According to ML-DFT (r2SCAN), cubic MnCeCaH₆ [F-43m] has an effective mass of electrons of 8.1 mₑ.
According to ML-r2SCAN+U+rVV10, trigonal Co₃Mn₂Ge₄Br₆Cl₁₂ [P-3m1] has an effective mass of electrons of 9.8 mₑ.
At the ML-r2SCAN+U+rVV10 level, tetragonal Mn₂Rb₇I₁₁ [P4₂/m] shows an effective mass of electrons of 2.11 mₑ.
According to ML-DFT (r2SCAN), orthorhombic AlBaKH₆ [Pnma] has an effective mass of electrons of 0.62 mₑ.